Estimates for ideal, clean interfaces

- Ti$_5$Si$_3$ (0001)/AgScSe$_2$ (10$\bar{1}$0) interface: ML-predicted r2SCAN+rVV10 (remark: this method failed a lab check: work of separation) work of separation per unit area 2.3 J/m2
- tetragonal MoO$_2$ (001)/Nb$_2$Se (001) interface: ML-predicted r2SCAN+rVV10 work of separation per unit area 1.6 J/m2
- ZrO2-terminated BaZrO$_3$ (001) with a Sr (111) overlayer: ML-predicted r2SCAN+rVV10 (remark: this method failed a lab check: a work of adhesion's change between two substrates) interface separation energy 1.2 J/m2
- AuSn (10$\bar{1}$0)/ZrSiS (001) interface: ML-predicted r2SCAN+rVV10 work of separation per unit area 0.6 J/m2
- Pm-3m SrTl(111) on P3121 AlPO4(0001): ML-predicted r2SCAN+rVV10 (remark: this method failed a lab check: work of separation) work of separation per unit area 1.8 J/m2
- I41/amd Sn(101) on Pm-3m CoAl(111): ML-predicted r2SCAN+rVV10 work of separation per unit area 3.4 J/m2
- Tc (0001)/Au$_2$O$_3$ (010) interface: ML-predicted r2SCAN+rVV10 (remark: this method failed a lab check: work of separation) work of separation per unit area 5.2 J/m2
- Pm-3m YbIn(111) on I4/mmm Sr2ZnN2(001): ML-predicted r2SCAN+rVV10 (remark: this method failed a lab check: work of separation) work of separation per unit area 1 J/m2
- HfH$_2$ (101)/YH$_2$ (111) interface: ML-predicted r2SCAN+rVV10 work of separation per unit area 1.4 J/m2
- AlTi$_4$N$_3$ (0001)/MgAl$_2$C$_2$ (0001) interface: ML-predicted r2SCAN+rVV10 (remark: this method failed a lab check: work of separation) work of separation per unit area 3 J/m2
- MgCO$_3$ (10$\bar{1}$4) with an Os (0001) overlayer: ML-predicted r2SCAN+rVV10 (remark: this method failed a lab check: a work of adhesion's change between two substrates) interface separation energy 0.7 J/m2
- TiC (100)/LaPd$_3$ (111) interface: ML-predicted r2SCAN+rVV10 work of separation per unit area 1.9 J/m2
- R-3m KHoS2(0001) on P4/mmm K2PdCl4(100): ML-predicted r2SCAN+rVV10 work of separation per unit area 0.8 J/m2
- ThRh$_3$ (111)/Pt (100) interface: ML-predicted r2SCAN+rVV10 work of separation per unit area 4.2 J/m2
- Hf$_2$Ge (211)/NdS (100) interface: ML-predicted r2SCAN+rVV10 work of separation per unit area 1.5 J/m2
- SrCO$_3$ (001)/WSe$_2$ (0001) interface: ML-predicted r2SCAN+rVV10 work of separation per unit area 0.3 J/m2
- Mg(0001) on Al-ended AlB2(0001) (aluminium diboride structure): ML-predicted r2SCAN+rVV10 (remark: this method has passed no lab check, and failed one on pairs that react) interface separation energy 1.4 J/m2
- Ti (10$\bar{1}$1)/NbIr$_3$ (110) interface: ML-predicted r2SCAN+rVV10 work of separation per unit area 6.3 J/m2
- ZrGe (110)/PtSn (10$\bar{1}$0) interface: ML-predicted r2SCAN+rVV10 work of separation per unit area 2.1 J/m2
- Ta (100)/ZrGe$_2$ (001) interface: ML-predicted r2SCAN+rVV10 work of separation per unit area 3.5 J/m2
- Im-3m Nb(100) on P21/c MoO2(10-1): ML-predicted r2SCAN+rVV10 work of separation per unit area 3.2 J/m2
- Im-3m Na(110) on P-3m1 SrMg2N2(10-11): ML-predicted r2SCAN+rVV10 (remark: this method failed a lab check: work of separation) work of separation per unit area 0.4 J/m2
- MoSi$_2$ (101)/NbIr (101) interface: ML-predicted r2SCAN+rVV10 work of separation per unit area 4.1 J/m2
- CoSi$_2$ (111)/V$_3$Ge (111) interface: ML-predicted r2SCAN+rVV10 work of separation per unit area 5 J/m2